Machine-learning estimates, not calculations

formula	symmetry	case	method	result
4H-SiC	P63mc	vacancy of C next to interstitial Ni	estimated HSE06	binding energy (neutral defects, energy cost of separating the pair) 2.18 eV
monoclinic hafnium oxide	-	substitutional As on the Hf site paired with a N interstitial defect (As_Hf–N_i)	estimated HSE06	binding energy (Fermi level at the host's own trapped hole's level, energy cost of separating the pair) 0.55 eV
rock-salt magnesium oxide	-	substitutional Cl on the O site paired with substitutional S on the O site (ClO–SO)	surrogate HSE06	binding energy (Fermi energy at the conduction band edge, energy cost of separating the pair) 0.12 eV
α-quartz germanium dioxide	P3121, trigonal	substitutional Ga on the Ge site paired with substitutional Y on the Ge site (GaGe–YGe)	ML-HSE06	binding energy (neutral defects, energy cost of separating the pair) 1.3 eV
diamond cubic Si	Fd-3m	P on Si's site next to interstitial Ni	ML-predicted HSE06	binding energy (P_Si^{•} + Ni_i^{×} → (P_Si-Ni_i)^{•}, energy cost of separating the pair) -0.08 eV
wurtzite AlN	P63mc	Se on N's site next to interstitial H	ML-HSE06	binding energy (Se_N^{•} + H_i′ → (Se_N-H_i)^{×}, energy cost of separating the pair) 0.91 eV
wurtzite zinc oxide	-	substitutional Al on the Zn site paired with a Zn-on-O antisite (AlZn–ZnO)	estimated HSE06	binding energy (Fermi energy at mid-gap, energy cost of separating the pair) -1.06 eV
InGaZnO4	P2/m	Hf on Ga's site next to Ta on Ga's site, an ordered alloy	estimated HSE06	binding energy (neutral defects, energy cost of separating the pair) -0.39 eV
wurtzite GaN	P63mc	O on N's site next to interstitial Cr	estimated HSE06	binding energy (O_N^{•} + Cr_i^{×} → (O_N-Cr_i)^{•}, energy cost of separating the pair) 0.35 eV
zinc-blende CdTe	F-43m	B on Cd's site next to Si on Cd's site	ML-estimated HSE06	binding energy (B_Cd^{•} + Si_Cd^{×} → (B_Cd-Si_Cd)^{•}, energy cost of separating the pair) 0.28 eV
hafnium silicate	I41/amd, tetragonal	substitutional Cd on the Hf site paired with substitutional S on the O site (CdHf–SO)	ML-estimated HSE06	binding energy (Fermi energy at the valence band edge, energy cost of separating the pair) 3.23 eV
cubic BN	-	Cu on B's site next to interstitial Co	ML-HSE06	binding energy (Cu_B′′ + Co_i^{•} → (Cu_B-Co_i)′, energy cost of separating the pair) 2.47 eV
m-zirconia	-	substitutional Mg on the Zr site paired with substitutional Y on the Zr site (MgZr–YZr)	ML-predicted HSE06	binding energy (neutral defects, energy cost of separating the pair) 0.94 eV
diamond (carbon)	-	C self-interstitial paired with a Cu interstitial defect (C_i–Cu_i)	surrogate HSE06	binding energy (C_i^{×} + Cu_i^{•} → (C_i-Cu_i)^{•}, energy cost of separating the pair) 2.21 eV
zinc-blende InP	F-43m	Ga on In's site next to interstitial N	ML-predicted HSE06	binding energy (Ga_In^{×} + N_i^{•} → (Ga_In-N_i)^{•}, energy cost of separating the pair) 0.33 eV
alpha-quartz silica	P3221, trigonal	substitutional As on the O site paired with a Na interstitial defect (As_O–Na_i)	ML-HSE06	binding energy (As_O′ + Na_i′ → (As_O-Na_i)′′, energy cost of separating the pair) 0.61 eV
wurtzite beryllium oxide	P63mc, hexagonal	substitutional Ba on the Be site paired with substitutional Ge on the Be site (BaBe–GeBe)	ML-predicted HSE06	binding energy (Ba_Be^{•} + Ge_Be^{••} → (Ba_Be-Ge_Be)^{•••}, energy cost of separating the pair) -0.99 eV
α-Al2O3	R-3c	S on O's site next to Y on Al's site	ML-estimated HSE06	binding energy (Fermi energy at the conduction band edge, energy cost of separating the pair) 0.15 eV
rutile titanium dioxide	P42/mnm, tetragonal	substitutional Cl on the O site paired with substitutional Mn on the Ti site (ClO–MnTi)	surrogate HSE06	binding energy (Cl_O^{•••} + Mn_Ti^{••} → (Cl_O-Mn_Ti)^{•••••}, energy cost of separating the pair) -0.21 eV
α-germanium	-	Te at a substitutional site paired with a F interstitial defect (Te_Ge–F_i)	ML-HSE06	binding energy (Te_Ge^{••} + F_i′ → (Te_Ge-F_i)^{•}, energy cost of separating the pair) 0.79 eV
zinc-blende gallium antimonide	-	substitutional O on the Sb site paired with substitutional Re on the Ga site (OSb–ReGa)	ML-HSE06	binding energy (neutral defects, energy cost of separating the pair) 0.78 eV
beta-gallium oxide	-	substitutional Ca on the Ga site paired with substitutional Si on the Ga site (CaGa–SiGa)	estimated HSE06	binding energy (neutral defects, energy cost of separating the pair) 3.98 eV
zinc-blende ZnTe	-	substitutional Si on the Te site paired with a H interstitial defect (Si_Te–H_i)	surrogate HSE06	binding energy (Si_Te′′ + H_i^{•} → (Si_Te-H_i)′, energy cost of separating the pair) 1.64 eV
cuprous oxide	Pn-3m, cubic	substitutional Na on the Cu site paired with a F interstitial defect (Na_Cu–F_i)	ML-estimated HSE06	binding energy (Na_Cu^{×} + F_i^{×} → (Na_Cu-F_i)^{×}, energy cost of separating the pair) 0.65 eV
bixbyite indium oxide	Ia-3, cubic	substitutional Se on the O site paired with a Co interstitial defect (Se_O–Co_i)	surrogate HSE06	binding energy (neutral defects, energy cost of separating the pair) 0.13 eV
rhombohedral LaAlO3	R-3c	Ni on Al's site next to Ta on Al's site	ML-predicted HSE06	binding energy (Fermi energy at the conduction band edge, energy cost of separating the pair) 0.21 eV
zinc-blende GaP	F-43m	Si on Ga's site next to Ti on Ga's site	ML-estimated HSE06	binding energy (Fermi energy at mid-gap, energy cost of separating the pair) 0.06 eV
zinc-blende Si0.5Ge0.5	-	substitutional Mn on the Si site paired with substitutional P on the Ge site (MnSi–PGe), chemically ordered alloy	estimated HSE06	binding energy (Fermi energy at mid-gap, energy cost of separating the pair) 0.84 eV
cubic boron arsenide	-	substitutional Be on the B site paired with substitutional Ta on the B site (BeB–TaB)	ML-HSE06	binding energy (Be_B′ + Ta_B^{×} → (Be_B-Ta_B)′, energy cost of separating the pair) 0.17 eV
β-silicon nitride	-	substitutional Ag on the Si site paired with substitutional Ca on the Si site (AgSi–CaSi)	ML-HSE06	binding energy (Ag_Si′ + Ca_Si′′ → (Ag_Si-Ca_Si)′′′, energy cost of separating the pair) -0.17 eV
tetragonal rutile tin dioxide	-	substitutional Be on the Sn site paired with an O monovacancy (BeSn–VO)	ML-estimated HSE06	binding energy (Be_Sn^{×} + V_O^{••} → (Be_Sn-V_O)^{••}, energy cost of separating the pair) 1.59 eV
bixbyite scandium oxide	-	substitutional Fe on the Sc site paired with substitutional Te on the O site (FeSc–TeO)	ML-HSE06	binding energy (Fe_Sc′′ + Te_O^{×} → (Fe_Sc-Te_O)′′, energy cost of separating the pair) 1.35 eV